Estimates for ideal, clean interfaces

With ML-predicted r²SCAN+rVV10, we obtain for the Ca-terminated CaZrO3(010)/AgMg(110) interface (remark: this method failed a lab check: a work of adhesion's change between two substrates) a work of separation of 0.99 J m-2.
Calculations on Fm-3m Na2Te(111) on R-3 BaSnF6(11-20) with ML-predicted r²SCAN+rVV10 yield a work of separation of 0.42 J m-2.